These calculated values have been blurred a little, so none is exact.

For a Sn-for-In substitution next to a Hf-for-In substitution (SnIn–HfIn) in monoclinic ZnGaInO4 (No. 10, ordered alloy), the E_b (Hf_In[+] + Sn_In[+] ⇌ (Hf_In-Sn_In)[2+], positive = bound) expected from approximate PBE0 is about -0.1 eV.
Approximate HSE06 transition level ε(0/+) measured from the VBM for C on B's site next to C on B's site in BN (F-43m): about 4.0 eV.
Approximate r2SCAN | an O vacancy next to a Sn-for-In substitution (VO–SnIn) in monoclinic ZnGaInO4 (No. 10, ordered alloy) | metastable transition level ε(+/2+) measured from the VBM | 0.7 eV
Using approximate PBE0, we find that the metastable transition level ε(3-/2-) measured from the VBM for the H interstitial next to a Si vacancy (H_i–V_Si) in hafnon (HfSiO4) is 2.91 eV.
If you need the free energy of solute segregation to grain boundaries for Sb in the Ni matrix (T = 600 K), approximate r2SCAN gives -0.85 eV.
Modelling Y on amorphous SiO2 (remark: a learned potential made the glass) with approximate r2SCAN, one finds that the rigid work of separation is about 4.2 J/m².
Here the highest solute-jump saddle-point energy E_sp for Mn migration by the vacancy mechanism in Mo (Im-3m, bcc, on Mo's site, paired with a vacancy of Mo) is given by approximate r2SCAN as 1.00 eV.
As for R3m InSe(0001) on Amm2 BaTiO3(100), the CBM of InSe relative to BaTiO3 with approximate r2SCAN+rVV10 with HSE06 band edges comes out at -0.88 eV.
The approximate PBE0 value of the transition level ε(2-/-) measured from the VBM for Si on Hf's site next to Ta on Hf's site in HfZrO4 (Pc, an ordered alloy) (remark: some electrons of Si_Hf–Ta_Hf(-2) may be the host's own) is about 5.6 eV.
As for a film of YSF(0001) on TiS2(0001), the CBM of YSF relative to TiS2 with approximate r2SCAN+rVV10 with HSE06 band edges comes out at 3.07 eV.
